Estimates for ideal, clean interfaces

formula & functional & work of separation [J/m^2] \\
\hline
MgPd(111) [Pm$\bar{3}$m]/Pt(110) [Fm$\bar{3}$m] & ML-r2SCAN+rVV10 & 4.2 \\